Rough figures, taken from calculations and perturbed at random.

The approximate HSE06 with spin–orbit coupling functional places the E<sub>seg</sub> (bulk → site) for Sb for Si in plane 4 (site 3, with 4 Si as neighbours) at a contact of amorphous Ti0.50Si0.50 on Si, sample 7 at -0.17 eV.
The value we adopt for the approximate r2SCAN (Ansatz, on VASP's structure, spin orbit: False) E<sub>seg</sub> (bulk → site) of the Sb-doped a-Ti<sub>0.50</sub>Si<sub>0.50</sub>/Si contact (wide-cell sample 1, dopant on Si site 8 in plane 5, with 4 Si neighbors) is about -0.30 eV.
What does approximate HSE06 with spin–orbit coupling give for the E<sub>seg</sub> (bulk → site) of Sn for Si in plane 3 (site 4, with 4 Si as neighbours) at a contact of amorphous Ti0.50Si0.50 on Si, sample 15? about 0.11 eV.
According to approximate r2SCAN (VASP, relaxed), the E<sub>seg</sub> (bulk → site) for the Se-for-Ge substitution at plane 3, site 3 (2 Ge + 2 Si coordination) in a-Ti<sub>0.50</sub>(Si,Ge)0.50-on-Si<sub>0.5</sub>Ge<sub>0.5</sub> contact sample 10 equals about -1.3 eV.
The predicted E<sub>seg</sub> (bulk → site) for substitutional Ga on Si site 1 (1 Ge and 3 Si neighbors) in layer 4 of the a-Ti<sub>0.50</sub>(Si,Ge)0.50/Si<sub>0.5</sub>Ge<sub>0.5</sub> interface (sample 3), using approximate r2SCAN (VASP, relaxed), is about -0.17 eV.
[approximate HSE06 with spin–orbit coupling] The E<sub>seg</sub> (bulk → site) for Ga for Ge in plane 3 (site 4, with 1 Ti, 1 Ge and 3 Si as neighbours) at a contact of amorphous Ti0.33(Si,Ge)0.67 on Si0.5Ge0.5, sample 4 is -0.8 eV.
Property: E<sub>seg</sub> (bulk → site); system: an amorphous Ti<sub>0.62</sub>(Si,Ge)0.38 contact to Si<sub>0.5</sub>Ge<sub>0.5</sub> with S replacing Ge at film site 6 (neighbors: 7 Ti + 2 Si, sample 4); approximate HSE06 (VASP, unrelaxed, k points: 2, spin: True) value: -2.7 eV.
Approximate r2SCAN (VASP, relaxed, force limit: 0.01, k points: 4) | substitutional P on Si site 1 (1 Ge and 3 Si neighbors) in layer 5 of the a-Ti<sub>0.62</sub>(Si,Ge)0.38/Si<sub>0.5</sub>Ge<sub>0.5</sub> interface (sample 3) | E<sub>seg</sub> (bulk → site) | about -0.62 eV
Q: What is the approximate HSE06 with spin–orbit coupling E<sub>seg</sub> (bulk → site) for S_Ge at the a-Ti<sub>0.50</sub>(Si,Ge)0.50/Si<sub>0.5</sub>Ge<sub>0.5</sub> contact (plane 5, site 6, 1 Ge + 3 Si neighbours, wide sample 3)? A: about -0.70 eV.
Evaluating the E<sub>seg</sub> (bulk → site) for B for Si in plane 2 (site 2, with 4 Si as neighbours) at a contact of amorphous Ti0.50Si0.50 on Si, sample 10 with approximate r2SCAN (VASP, relaxed) gives about -0.31 eV.
Approximate HSE06 with spin–orbit coupling puts the E<sub>seg</sub> (bulk → site) for the amorphous Ti<sub>0.50</sub>(Si,Ge)0.50 contact to Si<sub>0.5</sub>Ge<sub>0.5</sub> with Si replaced by Se at film site 19 (neighbouring atoms 7 Ti, 1 Ge and 1 Si, wide sample 2) at about -1.9 eV.
Approximate r2SCAN (VASP, relaxed, k points: 4) predicts the E<sub>seg</sub> (bulk → site) for the P-on-Si defect in atomic layer 4 (site 1, next to 4 Si atoms) of the Si/amorphous Co<sub>0.50</sub>Si<sub>0.50</sub> junction, sample 2 to be about -0.97 eV.
What does approximate r2SCAN (VASP, relaxed, k points: 4, spin orbit: False) give for the E<sub>seg</sub> (bulk → site) of the Sn-on-Si defect in atomic layer 5 (site 1, next to 4 Si atoms) of the Si/amorphous Mo<sub>0.33</sub>Si<sub>0.67</sub> junction, sample 3? 0.16 eV.
With the approximate r2SCAN (Ansatz, unrelaxed, k points: 2) functional, the E<sub>seg</sub> (bulk → site) for the As-on-Si defect in atomic layer 4 (site 4, next to 4 Si atoms) of the Si/amorphous Ti<sub>0.50</sub>Si<sub>0.50</sub> junction, sample 26 works out to about -0.2 eV.
